{"compound": "cubic HoNi4Tl", "space_group": "F-43m, cubic", "method": "ML-DFT (r2SCAN)", "colour CIELAB (L*)": 79.4}
{"compound": "orthorhombic Sr3Ta2O", "space_group": "Cmcm, orthorhombic", "method": "ML-r2SCAN+rVV10", "interband ε2 (1.5 eV)": 12.3}